Hf4FeIr3 (I4/mmm), Fe–Ir exchange defect, charge: 0 / ML-r2SCAN / energy to exchange two nearby atoms -0.10 eV
N16H12K2O6 (P2_1/c), F incorporated on the O sublattice / ML-r2SCAN+rVV10 with HSE06 band edges (remark: further charges may be stable) / transition level above valence band (+1/0) 1.92 eV
Lu4MnS7 (C2/m) / ML-r2SCAN+rVV10 / electron effective mass 0.50 m_e
amorphous Si50Ti31Co11Ge8 oxide / ML-r2SCAN+rVV10 (remark: a learned potential made the glass) / Young's modulus 66 GPa
a-Ge0.65Al0.25Y0.1OxNy (N/(N+O) = 0.33) / ML-r2SCAN+rVV10 (remark: a learned potential made the glass) / density 4.42 g/cm³
BiGe3Te6 (P-1) / ML-r2SCAN+rVV10 / predicted band gap 0.34 eV
Ti3Zr2CN4 (R-3) / ML-r2SCAN / bulk modulus 269 GPa
melt-quenched amorphous Al2O3-BaO (molar ratio 58.7:41.3) / ML-r2SCAN+rVV10 (remark: a learned potential made the glass) / formation energy -3.26 eV/atom